Estimated by a model fitted to DFT

| Compound | System | Theory | Result |
|---|---|---|---|
| beta-gallia | pair made of As replacing O and Cl replacing O | ML-predicted HSE06 hybrid DFT | binding energy (positive if they attract) (Fermi level at the conduction band's bottom) 0.51 eV |
| indium(III) phosphide (InP) | pair made of As replacing P and Cr at an interstitial site | ML-HSE06 hybrid DFT | binding energy (positive if they attract) (between neutral defects) 0.17 eV |